{"formula": "orthorhombic SiCuAu2", "sg": "#65", "xc": "ML-DFT (r2SCAN)", "C44 [GPa]": 30.9}
{"formula": "monoclinic Ba3FeZn", "sg": "#12", "xc": "ML-DFT (r2SCAN)", "C44 [GPa]": 7.6}
{"formula": "tetragonal NiSi6Zn", "sg": "#123", "xc": "ML-DFT (r2SCAN)", "C44 [GPa]": 57.7}
{"formula": "Sr4LaIn3CN3", "sg": "Imma", "xc": "ML-DFT (r2SCAN)", "C44 [GPa]": 28.9}
{"formula": "rhombohedral RbNiF3", "sg": "#166", "xc": "ML-DFT (r2SCAN)", "C44 [GPa]": 33.2}
{"formula": "trigonal In7GaAl4", "sg": "#164", "xc": "ML-DFT (r2SCAN)", "C44 [GPa]": 12.3}
{"formula": "La3YCu8Sn2Pd6", "sg": "P4/mmm", "xc": "ML-DFT (r2SCAN)", "C44 [GPa]": 30.3}
{"formula": "orthorhombic BaCaMg", "sg": "#63", "xc": "ML-r2SCAN+rVV10", "C44 [GPa]": 8.5}